Learned estimates of DFT results for materials that may not exist (not calculations)

ML-r2SCAN+rVV10 predicts that In₂Te₂S (I4₁md) (remark: without LO-TO splitting) has a highest Γ-point phonon frequency of 330 cm-1. ML-r2SCAN gives Rb6Ti4ZnIn2O15 (P-1) (remark: without LO-TO splitting) a highest Γ-point phonon frequency of 856 cm-1. ML-r2SCAN+U predicts that Be₃Mn₄Si₃O₁₂Se (P4̄3n) (remark: without LO-TO splitting) has a highest Γ-point phonon frequency of 997 cm-1. ML-r2SCAN+rVV10 gives Bi₂TeS₂ (R3m) (remark: without LO-TO splitting) a highest Γ-point phonon frequency of 238 cm-1. ML-r2SCANh gives MgPa₂Cd₃Mo₁₂S₂₀ (P4/n) (remark: without LO-TO splitting) a highest Γ-point phonon frequency of 425 cm-1. ML-r2SCAN+U gives MgV₄GaBiO₁₀ (Cm) (remark: without LO-TO splitting) a highest Γ-point phonon frequency of 715 cm-1. ML-r2SCAN predicts that Ta₂Nb₄Ni₃O₁₈ (C2/m) (remark: without LO-TO splitting) has a highest Γ-point phonon frequency of 905 cm-1. ML-HSE06 gives Mg₆HfO₈ (Fm3̄m) (remark: without LO-TO splitting) a highest Γ-point phonon frequency of 678 cm-1. ML-HSEsol gives AlZnTe₄As₃ (R3m) (remark: without LO-TO splitting) a highest Γ-point phonon frequency of 337 cm-1. ML-HSE06 predicts that BaGa2O(BO3)2 (R32) (remark: without LO-TO splitting) has a highest Γ-point phonon frequency of 1312 cm-1. ML-r2SCAN predicts that C₈H₅Cl₂NO (Cm) (remark: without LO-TO splitting) has a highest Γ-point phonon frequency of 3143 cm-1. ML-r2SCAN gives CaIrSeO₆ (P312) (remark: without LO-TO splitting) a highest Γ-point phonon frequency of 697 cm-1. ML-r2SCAN predicts that Cu₃NbTe₂S₂ (Cmm2) (remark: without LO-TO splitting) has a highest Γ-point phonon frequency of 410 cm-1. ML-r2SCAN predicts that AgCu₂PSe₄ (I4̄2m) (remark: without LO-TO splitting) has a highest Γ-point phonon frequency of 364 cm-1. ML-HSE06+D3 predicts that SrCa₂S₃ (P3̄m1) (remark: without LO-TO splitting) has a highest Γ-point phonon frequency of 314 cm-1. ML-r2SCAN gives TaV₂Te₆ (Pbca) (remark: without LO-TO splitting) a highest Γ-point phonon frequency of 254 cm-1.